The numbers that follow are not calculations or measurements: all are machine-learned estimates of what the specified method would give. Some random noise has been added.

If you need the minimum segregation energy (interface minus semiconductor interior, at the most favourable site) for a substitutional B atom at the interface of a-Ga₂O₃ on Si (100) (remark: an idealized interface; a learned potential made the glass), ML-predicted DFT (r2SCAN) gives about 0.32 eV.
Note that the ML-predicted DFT (r2SCAN) dopant segregation energy for a substitutional Be atom at the junction of Cr (bcc) and Si (111) (remark: an idealized interface) is -2.2 eV.
Modelling one Ga atom in place of a host Si atom at the plane of contact between Ca₅Ge₃ and SiGe (110) (remark: an idealized interface) with ML-predicted DFT (r2SCAN), one finds that the dopant segregation energy (positive if the dopant prefers the semiconductor interior to every interface site) is -1.15 eV.
For a system consisting of a single C atom replacing Si at the boundary between Si (110) and a film of Au₂Ga (relaxed from COD 1510410) (remark: an idealized interface), the ML-predicted DFT (r2SCAN) segregation energy (best interface site versus semiconductor bulk, negative values favour pile-up) is -0.5 eV.
